Values estimated by a neural network for known or invented materials (not calculations):

## amorphous SiO2/HfO2 with an oxide layer of 75% Dy and 25% Ag
ML-DFT-r2SCAN results
remark: a learned potential made the glass; this method failed a lab check; the HfO2 is largely crystalline
V_t shift: -0.685 V

## ScCu17Ag (11-20) (space group R3m)
ML-DFT-PBEsol results
work function: 4.46 eV

## La2Ni2Ga3 (space group C2/m)
ML-DFT-r2SCAN results
predicted electronic band gap: 0.00 eV

## amorphous Zr91Al9 oxynitride with 26% N
ML-DFT-r2SCAN results
remark: a learned potential made the glass
total dielectric constant (electronic + ionic): 26.0

## CsRb3Pa2F14 (space group I41/a), 300 K
ML-DFT-r2SCAN results
monoisotopic lattice thermal conductivity: 0.66 W/m·K

## a-Al2O3–B2O3–SiO2 (27.7 mol% Al2O3, 26.2 mol% B2O3, 46.2 mol% SiO2)
ML-r2SCAN with HSE06's shift results
remark: a learned potential made the glass; this method failed a lab check
predicted Tauc optical gap: 6.87 eV

## La4CoSn2 (space group Ima2)
ML-DFT-r2SCAN results
compression modulus: 46.1 GPa

## Y2ScTaSb4 (space group F-43m)
ML-DFT-r2SCAN results
G-modulus: 32.5 GPa

## AlGaN (Al fraction 0.9375)/In0.1875Al0.4375Ga0.375N heterostructure on a (0001) GaN substrate
ML-HSE06+SOC results
remark: this method failed a lab check
conduction band offset ΔE_c (positive if lower in Al0.9375Ga0.0625N): -1.28 eV

## Lu15Mg7ScPd16 (space group P3m1), (11-20) surface
ML-DFT-r2SCAN results
work function: 3.54 eV

## LiMg2AlTe4 (space group I-42m), Mg_{Al}
an ML model of the study of a defect (r2SCAN+rVV10, against HSE06's band edges) results
remark: further charges may be stable
E_form (mid-gap Fermi level, growth conditions favoring the defect): 0.12 eV

## BaAgF4 (space group I4/mcm)
ML-DFT-r2SCAN results
compression modulus: 55 GPa

## SrAl2(P2O7)2 (space group P21/c), (001) surface, from the bulk band edges
ML-DFT-r2SCAN results
ionisation energy: 7.83 eV

## amorphous SiO2/HfO2 with an oxide layer of 75% Li and 25% Mo
ML-DFT-r2SCAN results
remark: a learned potential made the glass; this method failed a lab check; the HfO2 is largely crystalline
V_t shift: -0.866 V

## Ga3ScN4 (space group Cm), V_{N}^{×}, nitrogen-rich environment
ML-DFT-r2SCAN results
ΔE_f: 3.37 eV

## a-SiO2/a-HfO2 (oxide layer: 75% Pr + 25% P)
ML-DFT-r2SCAN results
remark: a learned potential made the glass; this method failed a lab check; the HfO2 is largely crystalline
V_t shift: -0.520 V

## Zr17H11BiN3O4 (space group Pc)
ML-DFT-HSE06 results
predicted electronic band gap: 0.00 eV

## P63/mmc Ti3Al(10-10) on F-43m ZnSe(100)
ML-r2SCAN+rVV10 with HSE06 band edges results
remark: this method failed a lab check
Schottky barrier height for electrons: 1.03 eV

## inverse trirutile Mn2TeO6 (space group P42/mnm)
ML-r2SCAN+U results
heat of formation: -1.67 eV atom⁻¹

## amorphous Hf62Ge19Ti12Sr7 oxide
ML-r2SCAN with HSE06's shift results
remark: a learned potential made the glass; this method failed a lab check
predicted Tauc optical gap: 4.51 eV

## Ir3Ca on top of a-SiO2
ML-DFT-r2SCAN results
remark: a learned potential made the glass; this method failed a lab check
Φ_m,eff: 3.31 eV

## Ni(111) on BP(110) (zinc blende structure)
ML-r2SCAN+rVV10 results
remark: this method failed a lab check
work of separation (WoS): 3.14 J/m^2

## strontium nitride fluoride (10-17) (space group R-3m), from the bulk band edges
ML-DFT-r2SCAN results
ionisation energy: 2.40 eV

## amorphous Ca43Fe40W17 alloy
ML-DFT-r2SCAN results
remark: a learned potential made the glass
formation energy relative to the pure elements: 0.30 eV atom⁻¹

## Mo5Si3/ZnO (0001) contact
ML-r2SCAN with HSE06 band edges results
remark: this method failed a lab check
Schottky barrier height for electrons: -0.46 eV

## a-Ta0.74Al0.26O1.07N0.78
ML-r2SCAN+rVV10 results
remark: a learned potential made the glass
mass density ρ_m: 7.85 g/cm3

## NiTi7O16 (110) (space group P2/c)
ML-DFT-r2SCAN results
surface formation energy: 0.97 J/m^2

## Ba3BiSnO4 (space group P1)
ML-DFT-r2SCAN results
static k value: 17.7

## Pt3Ge (11-1) (space group C2/m)
ML-DFT-r2SCAN results
work function: 5.25 eV

## P2O5 (space group Pnma), (100) surface, from the bulk band edges
ML-DFT-HSE06 results
ionisation energy: 11.16 eV

## LaNb3O9 (10-1) (space group P21/m), from the bulk band edges
ML-DFT-HSE06 results
ionisation energy: 7.20 eV

## neodymium oxyselenide (01-11) (space group P-3m1), from the bulk band edges
ML-DFT-HSE06 results
remark: 4f levels left out
ionisation energy: 5.42 eV